{"compound": "ScY3O6", "space_group": "R-3", "system": "point defect Cl_O", "method": "ML-r2SCAN with HSE06 band edges", "remark": "further charges may be stable", "(+1/0) donor level above the valence band [eV]": 5.17}
{"compound": "CdAg2SiO4", "space_group": "I-42m", "system": "point defect V_O", "method": "ML-DD-RSH-CAM", "remark": "further charges may be stable", "(+1/0) donor level above the valence band [eV]": 1.44}
{"compound": "Mg3N2", "space_group": "Ia-3", "system": "O on N's site", "method": "ML-DFT-HSE06", "remark": "further charges may be stable", "(+1/0) donor level above the valence band [eV]": 2.73}
{"compound": "Na2Mg3SiSn3N8", "space_group": "P-1", "system": "Na on N's site", "method": "ML-r2SCAN with HSE06 band edges", "remark": "further charges may be stable", "(+1/0) donor level above the valence band [eV]": 1.93}
{"compound": "AlAgO2", "space_group": "Pna21", "system": "point defect F_O", "method": "ML-DFT-HSE06", "remark": "further charges may be stable", "(+1/0) donor level above the valence band [eV]": 2.36}
{"compound": "CdAg2GeS4", "space_group": "Pmn21", "system": "point defect Sb_Ge", "method": "ML-r2SCAN with HSE06 band edges", "remark": "further charges may be stable", "(+1/0) donor level above the valence band [eV]": 1.17}
{"compound": "Ba4Sb6O19", "space_group": "I23", "system": "point defect Cl_O", "method": "ML-r2SCAN with HSE06 band edges", "remark": "further charges may be stable", "(+1/0) donor level above the valence band [eV]": 2.70}
{"compound": "ordered Hg0.25Cd0.75S", "space_group": "P-43m", "system": "point defect F_S", "method": "ML-DFT-HSE06", "remark": "further charges may be stable", "(+1/0) donor level above the valence band [eV]": 1.66}
{"compound": "C", "space_group": "Fd-3m", "system": "point defect O_C", "method": "ML-DFT-HSE06", "remark": "further charges may be stable", "(+1/0) donor level above the valence band [eV]": 2.26}
{"compound": "SiS2", "space_group": "P21/c", "system": "point defect F_S", "method": "ML-r2SCAN+rVV10 with HSE06 band edges", "remark": "further charges may be stable", "(+1/0) donor level above the valence band [eV]": 1.97}
{"compound": "CuKS", "space_group": "Pnma", "system": "point defect H_i", "method": "ML-r2SCAN+rVV10 with HSE06 band edges", "remark": "further charges may be stable", "(+1/0) donor level above the valence band [eV]": 1.02}
{"compound": "UCdPb2O8", "space_group": "Cmmm", "system": "point defect In_Cd", "method": "ML-DFT-HSE06", "remark": "further charges may be stable", "(+1/0) donor level above the valence band [eV]": 2.18}
{"compound": "Sb2Te2Se", "space_group": "R-3m", "system": "point defect Te_i", "method": "ML-DFT-HSE06", "remark": "further charges may be stable", "(+1/0) donor level above the valence band [eV]": 0.21}
{"compound": "KLuZnSe3", "space_group": "Cmcm", "system": "Zn vacancy", "method": "ML-r2SCAN with HSE06 band edges", "remark": "further charges may be stable", "(+1/0) donor level above the valence band [eV]": 0.24}
{"compound": "MgGeP2", "space_group": "Pna21", "system": "P vacancy", "method": "ML-DFT-HSE06", "remark": "further charges may be stable", "(+1/0) donor level above the valence band [eV]": 0.75}
{"compound": "AlMg2Li5P4", "space_group": "I-42m", "system": "point defect V_P", "method": "ML-r2SCAN with HSE06 band edges", "remark": "further charges may be stable", "(+1/0) donor level above the valence band [eV]": 1.95}